Learned estimates of DFT results for known or invented materials (not first-principles results)

the (211) ZrRuTe surface (space group F-43m, no. 216) was studied in an ML model of the study of adsorption in HSE06 (starting from r2SCAN's structures), where its adsorption energy of OH by HSE06 equals -1.5 eV.
Within an ML model of the study of adsorption in HSE06 (starting from r2SCAN's structures), the (10-2) PdScF$_6$ surface (space group P-1, no. 2) is found to have an adsorption energy of CO by HSE06 of -0.7 eV.
the (11-20) Li$_4$LaSi surface (space group P3m1, no. 156) was studied in ML-RPBE, where its adsorption energy of H by RPBE equals -0.7 eV.
Within an ML model of the study of adsorption in HSE06 (starting from r2SCAN's structures), the (121) surface of ScTa4TiGe4 (space group P4/m) is found to have an adsorption energy of F by HSE06 of -2.5 eV.